# ML estimates for materials that may not exist

## Ba2P2Se6 (P21/c, #14), Sb_Se
ML-r2SCAN+rVV10 with HSE06 band edges results
remark: further charges may be stable
(+/0) CTL above the VBM: 0.94 eV

## CdSbAs (Pna21), Sb on As's site
ML-r2SCAN with HSE06 band edges results
remark: further charges may be stable
(+/0) CTL above the VBM: 0.01 eV

## C6F4CsNO3 (P21/c), N vacancy
ML-hybrid DFT (HSE06) results
remark: further charges may be stable
(+/0) CTL above the VBM: 0.64 eV

## LuO14P5 (C2/c, #15), Vac_O
ML-r2SCAN with HSE06 band edges results
remark: further charges may be stable
(+/0) CTL above the VBM: 2.27 eV

## Bi8Ca7O47V8Zn7 (I-42d, #122), F_O
ML-r2SCAN with HSE06 band edges results
remark: further charges may be stable
(+/0) CTL above the VBM: 2.75 eV

## PS4Sb (P-1, #2), Ag_S
ML-r2SCAN+rVV10 with HSE06 band edges results
remark: further charges may be stable
(+/0) CTL above the VBM: 1.46 eV

## Lu2WO6 (P212121), I on O's site
ML-hybrid DFT (HSE06) results
remark: further charges may be stable
(+/0) CTL above the VBM: 3.92 eV

## AlGaO3 (P63/mmc, #194), Si_Ga
ML-r2SCAN with HSE06 band edges results
remark: further charges may be stable
(+/0) CTL above the VBM: 5.23 eV

## AsAuInO4PS4 (P-1, #2), F_O
ML-hybrid DFT (HSE06) results
remark: further charges may be stable
(+/0) CTL above the VBM: 1.46 eV

## Al4Ge3O12 (C2/m, #12), H_i
ML-hybrid DFT (HSE06) results
remark: further charges may be stable
(+/0) CTL above the VBM: 4.54 eV

## Ba3Ca4Cu2O18Sr9Zn (P21/c, #14), Vac_O
ML-DD-RSH-CAM results
remark: further charges may be stable
(+/0) CTL above the VBM: 3.60 eV

## Ba2TiO4 (P21/c), F on O's site
ML-r2SCAN with HSE06 band edges results
remark: further charges may be stable
(+/0) CTL above the VBM: 4.54 eV